Machine-learning estimates, not calculations

compound & space group & system & theory & remark & result \\
\hline
monoclinic HfO2 & - & substitutional Ca on the Hf site in the first coordination shell of a single Ag atom replacing Hf & ML-HSE06 & - & energy lowering upon pairing, Ag_Hf(-1) + Ca_Hf(-2) → Ag_Hf–Ca_Hf(-3) 0.29 eV \\
wurtzite AlN & - & substitutional Fe on the Al site paired with Sc substituting for Al at nearest-neighbour distance & ML-HSE06 & - & energy lowering upon pairing, Fe_Al(+1) + Sc_Al(0) → Fe_Al–Sc_Al(+1) 0.12 eV \\
zinc-blende BAs & - & substitutional Cd on the B site and As on the B sublattice side by side & ML-HSE06 & - & binding energy for As_B(0) + Cd_B(-1) → As_B–Cd_B(-1) 0.06 eV \\
bulk hexagonal BN & - & Mn_i interstitial beside substitutional Mg on the B sublattice & estimated HSE06 & - & binding energy (positive if they attract) (Mg_B(-1) + Mn_i(+2) → Mg_B–Mn_i(+1)) 3.61 eV \\
corundum (Al2O3) & - & Ca_Al-In_Al pair & estimated HSE06 & shallow levels aren't counted & +1/0 ionization level above the VBM 0.64 eV \\
hexagonal GaN & - & Mn on the Ga sublattice paired with Fe at a site normally held by Ga at nearest-neighbour distance & estimated HSE06 & - & stabilization energy of the pair in Fe_Ga(0) + Mn_Ga(-1) → Fe_Ga–Mn_Ga(-1) 0.22 eV \\
zinc-blende GaAs & #216 & complex of interstitial vanadium and arsenic-site silicon & surrogate HSE & shallow levels aren't counted & ε(+1/0) − Ev 0.75 eV \\
TiO2 & I41/amd & Zn migration by the vacancy mechanism, anatase, on Ti's site, paired with a vacancy of Ti, charge -6 & estimated r2SCAN & - & long-range migration barrier 2.01 eV \\
Si2N2O & - & Mo_i carrying total charge +3, orthorhombic & ML-predicted r2SCAN & - & kinetic barrier to long-range diffusion 0.93 eV \\
crystalline InGaZnO4, with Ga and Zn ordered in rows & - & complex of Be replacing a Zn atom and Li in place of one Zn atom & estimated HSE06 & - & binding energy of the pair in charge state 0 0.27 eV \\
2H-WS2 & P63/mmc & Ba substituting for W next to F in place of one S atom & ML-estimated HSE06 & shallow levels aren't counted & transition level above valence band (0/-1) 0.43 eV \\
bixbyite In2O3 & - & Sb_In-V_O pair & ML-estimated HSE06 & - & fixed-charge binding energy (q = +3) -0.78 eV \\
Si & Fd-3m & -1 state of vacancy-mediated I_Si (V_Si partner), diamond-cubic & surrogate r2SCAN & - & migration barrier 1.81 eV \\
hcp Ru & - & Be substituting Ru and migrating via a Ru vacancy & estimated r2SCAN & - & rate-limiting migration barrier 1.65 eV \\
zinc-blende GaP & F-43m & Be_Ga-Se_P pair & ML-predicted HSE06 & - & pair binding energy (Be_Ga(-1) + Se_P(+1) → Be_Ga–Se_P(0)) 0.61 eV \\
Ga2O3 & - & Sr substituting Ga and migrating via a Ga vacancy, q = -4, β-phase & estimated HSE06 & - & activation energy for migration 2.42 eV \\
zinc-blende CdTe & - & Ag on the Cd site paired with substitutional Si on the Cd sublattice & ML-estimated HSE06 & - & binding energy (positive if they attract) (Ag_Cd(-1) + Si_Cd(+2) → Ag_Cd–Si_Cd(+1)) 0.64 eV \\
Y2O3 & Ia-3 & interstitial N diffusion, bixbyite, charge -1 & ML-estimated r2SCAN & - & migration barrier 1.45 eV \\
diamond & - & nearest-neighbour configuration of an interstitial O atom and Sn occupying one C site & estimated HSE06 & - & binding energy (positive if they attract) (Sn_C(0) + O_i(-2) → Sn_C–O_i(-2)) 1.41 eV \\
HfZrO4 & Pc & Ca in place of one Zr atom paired with Cu on the Hf site, an ordered alloy & ML-estimated HSE06 & - & E_B (neutral) 1.19 eV \\
monoclinic ZrO2 & - & nearest-neighbor pair of a Fe interstitial and an extra, interstitial C atom & estimated HSE06 & - & binding energy of the pair in charge state -1 1.33 eV \\
α-BeO & - & P on the Be sublattice and N on the O sublattice on neighbouring sites & surrogate HSE06 & - & binding energy (positive if they attract) (N_O(-1) + P_Be(+3) → N_O–P_Be(+2)) 4.29 eV \\
zinc-blende ZnS & - & nearest-neighbour pair of the S vacancy and Cu at an interstitial site & ML-HSE06 & shallow levels aren't counted & ε(+3/+1) referenced to the valence band edge 0.74 eV \\
germanium & - & Ga_Ge substitutional defect immediately neighbouring a single Sb atom replacing Ge & estimated HSE06 & - & binding energy (positive if they attract) (Ga_Ge(-1) + Sb_Ge(+1) → Ga_Ge–Sb_Ge(0)) 0.44 eV \\
ZnSe & F-43m & Zr hopping via vacancies, zinc-blende, on Zn's site, paired with a vacancy of Zn, charge 0 & estimated r2SCAN & - & activation energy for migration 1.64 eV \\
fluorite CeO2 & - & N-on-O substitution directly beside the Fe-on-Ce substitution & ML-HSE06 & shallow levels aren't counted & E_C − ε(+7/+5) 3.11 eV \\
quartz-type GeO2 & - & nearest-neighbour pair of the C-on-Ge substitution and Na substituting for Ge & estimated HSE06 & - & Fermi-level-dependent binding energy at the host's own trapped hole's level 1.05 eV \\
alpha-quartz SiO2 & - & complex of Ba at a Si site and an extra, interstitial Be atom & ML-estimated HSE06 & shallow levels aren't counted & E(-1/-2) − E_VBM 6.56 eV \\
hexagonal La2O3 & - & Al on La's site next to interstitial La & estimated HSE06 & shallow levels aren't counted & +2/+1 charge-state transition energy above the VBM 4.24 eV \\
4H-SiC & - & nearest-neighbour configuration of S occupying one Si site and one Ti atom in place of a host Si atom & ML-estimated HSE06 & - & defect-pair binding energy for S_Si(+1) + Ti_Si(0) → S_Si–Ti_Si(+1) 0.37 eV \\
zinc-blende InP & - & Si_P-Zn_In complex & ML-HSE06 & shallow levels aren't counted & ε(-1/-2) − E_V 0.52 eV \\
zinc-blende AlAs & - & nearest-neighbor pair of sodium substituting for aluminum and magnesium in place of one aluminum atom & ML-estimated HSE06 & - & binding energy for Mg_Al(-1) + Na_Al(0) → Mg_Al–Na_Al(-1) 0.13 eV \\